Q: What does ML-HSE06 + SOC give for the interface of Ga₀.₅₆₂₅Al₀.₄₃₇₅Sb with In₀.₆₂₅Ga₀.₃₇₅As₀.₄₃₇₅Sb₀.₅₆₂₅, (110) orientation, at the in-plane lattice constant of GaSb (remark: this method failed a lab check)?
A: The hole barrier from the first layer into the second is 0.0 eV.

Q: What does ML-HSE06 + SOC give for the interface of Sn₀.₀₃₁₂₅Ge₀.₉₆₈₇₅ with Al₀.₁₂₅Ga₀.₈₇₅As₀.₆₂₅P₀.₃₇₅, (001) orientation, at the in-plane lattice constant of GaAs (remark: this method failed a lab check)?
A: The hole barrier from the first layer into the second is 0.8 eV.

Task: estimate the ML-HSE06 + SOC result for the interface of In₀.₆₂₅Al₀.₀₆₂₅Ga₀.₃₁₂₅As with In₀.₆₈₇₅Al₀.₃₁₂₅As₀.₆₂₅P₀.₃₇₅, (001) orientation, at the in-plane lattice constant of Zn₀.₈₇₅Cd₀.₁₂₅Se (remark: this method failed a lab check).
Answer: hole barrier from the first layer into the second 0.3 eV

Q: What does ML-HSE06 + SOC give for the interface of Mg₀.₈₇₅Cd₀.₁₂₅Te with Mg₀.₆₈₇₅Zn₀.₃₁₂₅Te, (001) orientation, at the in-plane lattice constant of CdTe (remark: this method failed a lab check)?
A: The hole barrier from the first layer into the second is -0.2 eV.

Task: estimate the ML-HSE06 + SOC result for the interface of Ge with In₀.₂₅Ga₀.₇₅As₀.₁₂₅P₀.₈₇₅, (001) orientation, at the in-plane lattice constant of GaAs (remark: this method failed a lab check).
Answer: hole barrier from the first layer into the second 0.9 eV

Q: What does ML-HSE06 + SOC give for the interface of Cd₀.₇₅Zn₀.₂₅Se with Al₀.₀₆₂₅Ga₀.₉₃₇₅As₀.₇₅Sb₀.₂₅, (001) orientation, at the in-plane lattice constant of GaAs₀.₇₅Sb₀.₂₅ (remark: this method failed a lab check)?
A: The hole barrier from the first layer into the second is -1.0 eV.

Q: What does ML-HSE06 + SOC give for the interface of Hg₀.₅₆₂₅Zn₀.₃₁₂₅Mg₀.₁₂₅Se with Al₀.₅₆₂₅In₀.₄₃₇₅As, (001) orientation, at the in-plane lattice constant of GaSb (remark: this method failed a lab check)?
A: The hole barrier from the first layer into the second is -0.3 eV.

Task: estimate the ML-HSE06 + SOC result for Zn0.9375Cd0.0625Te/CdS0.5625Te0.4375 on InAs(001) (remark: this method failed a lab check).
Answer: hole barrier from the first layer into the second 0.5 eV

Task: estimate the ML-HSE06 + SOC result for the interface of Mg₀.₈₁₂₅Hg₀.₁₈₇₅S with Ga₀.₁₂₅In₀.₈₇₅P, (001) orientation, at the in-plane lattice constant of GaAs (remark: this method failed a lab check).
Answer: hole barrier from the first layer into the second -1.5 eV

Q: What does ML-HSE06 + SOC give for the interface of InP₀.₃₇₅As₀.₆₂₅ with In₀.₃₁₂₅Al₀.₃₇₅Ga₀.₃₁₂₅P, (001) orientation, at the in-plane lattice constant of In₀.₈₁₂₅Al₀.₁₈₇₅P (remark: this method failed a lab check)?
A: The hole barrier from the first layer into the second is 0.5 eV.

Task: estimate the ML-HSE06 + SOC result for the interface of Ga₀.₇₅In₀.₂₅P with Si₀.₀₆₂₅Ge₀.₈₄₃₇₅Sn₀.₀₉₃₇₅, (110) orientation, at the in-plane lattice constant of Si₀.₅Ge₀.₅ (remark: this method failed a lab check).
Answer: hole barrier from the first layer into the second -1.3 eV

Q: What does ML-HSE06 + SOC give for Si/GaAs0.5625P0.4375 on Si0.375Ge0.625(001) (remark: this method failed a lab check)?
A: The hole barrier from the first layer into the second is 0.0 eV.

Task: estimate the ML-HSE06 + SOC result for the interface of Ga₀.₅In₀.₅As with Si₀.₅₆₂₅Ge₀.₃₄₃₇₅Sn₀.₀₉₃₇₅, (001) orientation, at the in-plane lattice constant of InP (remark: this method failed a lab check).
Answer: hole barrier from the first layer into the second -0.3 eV

Q: What does ML-HSE06 + SOC give for InAs/CdSe0.6875Te0.3125 on Zn0.5625Mg0.4375Te(001) (remark: this method failed a lab check)?
A: The hole barrier from the first layer into the second is 0.5 eV.

Q: What does ML-HSE06 + SOC give for the interface of AlP with In₀.₃₁₂₅Ga₀.₆₈₇₅As₀.₀₆₂₅P₀.₉₃₇₅, (110) orientation, at the in-plane lattice constant of GaAs (remark: this method failed a lab check)?
A: The hole barrier from the first layer into the second is -0.5 eV.

Q: What does ML-HSE06 + SOC give for the interface of Cd₀.₃₁₂₅Hg₀.₆₈₇₅Te with CdTe₀.₈₁₂₅S₀.₁₈₇₅, (110) orientation, at the in-plane lattice constant of CdTe (remark: this method failed a lab check)?
A: The hole barrier from the first layer into the second is 0.4 eV.